Surrogate-model predictions

{"compound": "TiS3(10-1) (P2_1/m) with a CsBr(110) (Pm-3m) overlayer", "method": "ML-estimated r2SCAN+rVV10", "work of separation [J/m^2]": 0.3}
{"compound": "Pb(111)/LiTaO3(11−20) stack", "method": "ML-estimated r2SCAN+rVV10", "remark": "this method failed a lab check: a work of adhesion's change between two substrates", "work of separation [J/m^2]": 0.4}
{"compound": "Cr5B3(001) (I4/mcm) with a Pt(111) (Fm-3m) overlayer", "method": "ML-estimated r2SCAN+rVV10", "work of separation [J/m^2]": 6}
{"compound": "Fm-3m Cu(111) on Pm-3n Nb3Sn(100)", "method": "ML-estimated r2SCAN+rVV10", "work of separation [J/m^2]": 3.1}
{"compound": "Mo2C(101) (Pbcn) with an Ir4Si5(001) (P2_1/m) overlayer", "method": "ML-estimated r2SCAN+rVV10", "work of separation [J/m^2]": 4.6}
{"compound": "SrSb2O6(10-12) (P-31m) with a SrBi2Ta2O9(100) (Cmc2_1) overlayer", "method": "ML-estimated r2SCAN+rVV10", "work of separation [J/m^2]": 1.7}
{"compound": "Ba2ZrS4(101) (I4/mmm) with a TbMg(100) (Pm-3m) overlayer", "method": "ML-estimated r2SCAN+rVV10", "remark": "this method failed a lab check: work of separation", "work of separation [J/m^2]": 2}
{"compound": "TmIn3(110) (Pm-3m) with a V3Ge(100) (Pm-3n) overlayer", "method": "ML-estimated r2SCAN+rVV10", "work of separation [J/m^2]": 2.6}
{"compound": "CdTe(100) (F-43m) with a CuAlSe2(110) (I-42d) overlayer", "method": "ML-estimated r2SCAN+rVV10", "work of separation [J/m^2]": 0.3}
{"compound": "CuS(0001) (P6_3/mmc) with an YPd3(111) (Pm-3m) overlayer", "method": "ML-estimated r2SCAN+rVV10", "work of separation [J/m^2]": 2.1}
{"compound": "P63/mmc Ti(10-10) on Cmcm Fe3Al2Si4(010)", "method": "ML-estimated r2SCAN+rVV10", "work of separation [J/m^2]": 4.4}
{"compound": "Fm-3m La(100) on Fm-3m LuS(100)", "method": "ML-estimated r2SCAN+rVV10", "work of separation [J/m^2]": 1.8}